Rough figures, taken from calculations and perturbed at random

HfO2 (Pca21), Si on Hf's site next to Ta on Hf's site
functional: approximate HSE06 hybrid DFT
binding energy (positive if they attract) (between neutral defects): 0.62 eV

CaF$_{2}$ (#225), $\mathrm{V_{Ca}}$-$\mathrm{H_{i}}$ complex
functional: approximate HSE06 hybrid DFT
binding energy (positive if they attract) (v_Ca(-2) + H_i(+1) → v_Ca–H_i(-1)): 2.23 eV

GaN, $\mathrm{C_{Ga}}$-$\mathrm{Sc_{Ga}}$ complex
functional: approximate HSE06 hybrid DFT
transition level above valence band (+2/+1): 0.83 eV

Ge, interstitial Zn diffusion, +2 charge state
functional: approximate r2SCAN meta-GGA
migration barrier (in all three dimensions): 0.37 eV